Estimated by a model fitted to DFT

When an In substitutional paired with a Pd substitutional in elemental silicon is calculated with ML-predicted hybrid DFT (HSE06), the binding energy Eb (In_Si⁻ + Pd_Si⁰ → (In_Si-Pd_Si)⁻, isolated defects minus complex) is 0.59 eV.
We ran ML-hybrid DFT (HSE06) on substitutional W on the Si site paired with H at an interstitial site in 3C-carborundum (F-43m) and found that its binding energy Eb (W_Si⁰ + Hᵢ⁺ → (W_Si-Hᵢ)⁺, isolated defects minus complex) is 1.5 eV.
We ran ML-predicted hybrid DFT (HSE06) on substitutional Mg on the Zr site paired with substitutional Y on the Zr site in monoclinic zirconium(IV) oxide (P2₁/c) and found that its binding energy Eb (Mg_Zr⁺ + Y_Zr⁻ → (Mg_Zr-Y_Zr)⁰, isolated defects minus complex) is 0.76 eV.
We ran surrogate hybrid DFT (HSE06) on substitutional Al on the Ga site paired with substitutional Re on the Ga site in gallium mononitride and found that its binding energy Eb (Al_Ga⁰ + Re_Ga⁰ → (Al_Ga-Re_Ga)⁰, isolated defects minus complex) is 0.02 eV.
When substitutional O on the Ge site paired with H at an interstitial site in zinc-blende SiGe (ordered alloy structure) is calculated with ML-predicted hybrid DFT (HSE06), the binding energy Eb (O_Ge⁰ + Hᵢ⁺ → (O_Ge-Hᵢ)⁺, isolated defects minus complex) is 2.01 eV.
When substitutional B on the Ga site paired with substitutional C on the O site in monoclinic gallium sesquioxide is calculated with ML-estimated hybrid DFT (HSE06), the binding energy Eb (B_Ga⁺ + C_O⁴⁺ → (B_Ga-C_O)⁵⁺, isolated defects minus complex) is 1.55 eV.
When substitutional C on the B site paired with substitutional Hf on the B site in hexagonal boron nitride is calculated with estimated hybrid DFT (HSE06), the binding energy Eb (C_B⁻ + Hf_B⁻ → (C_B-Hf_B)²⁻, isolated defects minus complex) is 1.39 eV.
We ran ML-hybrid DFT (HSE06) on H at an interstitial site paired with Li at an interstitial site in zinc monoxide and found that its binding energy Eb (EF at midgap, isolated defects minus complex) is -0.34 eV.